Learned estimates of DFT results for materials that may not exist (not first-principles results):

[ML-DFT-HSE06] rhombohedral Ba2CaTeO6 (R-3), neutral V(O) defect, O-rich: formation energy = 3.92 eV
[ML-DFT-r2SCAN] rhombohedral bismuth scandium telluride (BiScTe2) (R3m), (01-18) facet: surface energy σ = 0.27 J/m²
[ML-r²SCAN+rVV10] Mg(0001) deposited on Ta2O5(100) (remark: this method failed a lab check): reversible work per unit area to separate the interface into two free surfaces = 0.94 J/m²
[ML-r²SCANh] GeW2O8 (P213): εs = 8.4
[ML-DFT-HSE06] orthorhombic bismuth magnesium indium oxide (Bi2MgInO6) (Pnnm): predicted energy gap = 0.00 eV
[ML-r²SCAN+rVV10] a-Si0.64Ge0.3Al0.06O1.97 (remark: a learned potential made the glass): formation energy E_f = -2.59 eV/atom
[ML-r²SCAN+rVV10] CuAu(101) deposited on quartz-structured SiO2(0001) (remark: this method failed a lab check): reversible work per unit area to separate the interface into two free surfaces = 0.33 J/m²
[ML-r²SCAN+rVV10 with HSE06 band edges] Os(0001) [P6_3/mmc] contact to BaGeO3(001) [P2_12_12_1] (remark: this method failed a lab check): Ec − EF at the interface = 0.99 eV
[ML-DFT-HSE06] tetragonal Pt5TeP (P4/mmm): predicted energy gap = 0.00 eV
[ML-r²SCAN+U] orthorhombic Ni2FeO2(GaO3) (Pbam): electron band mass = 7.0 mₑ
[ML-RPBE] Hf4ZrZn (P4/mmm), (110) surface: energy of oxygen adsorption with the revised Perdew–Burke–Ernzerhof (RPBE) functional = -3.11 eV
[an ML model of the study of a defect (r²SCAN, against HSE06's band edges)] SiC (P63mc), As on Si's site (remark: further charges may be stable): defect formation energy at mid-gap under the most favorable growth conditions = 1.60 eV
[ML-r²SCAN+rVV10 with HSE06 band edges] Cr(110) on Li-ended LiAlO2(101) (γ-LiAlO2 structure): Ec − EF at the interface = 1.86 eV
[ML-r²SCAN+rVV10] monoclinic strontium ytterbium oxide (Sr3Yb2O10) (Cm) (remark: without LO-TO splitting): maximum zone-center phonon frequency (no LO-TO splitting) = 1022 cm-1
[ML-DFT-HSE06] triclinic CaAl2Si6O16 (P1): predicted energy gap = 6.50 eV
[ML-r²SCAN+U] cubic hafnium vanadate (Pa-3): elastic shear modulus = 33.3 GPa